# Output of a DFT surrogate for known or invented materials

ML-DFT-r2SCAN run on NbCa on amorphous SiO2 (remark: a learned potential made the glass; this method failed a lab check) finished: gate electrode EWF = 2.99 eV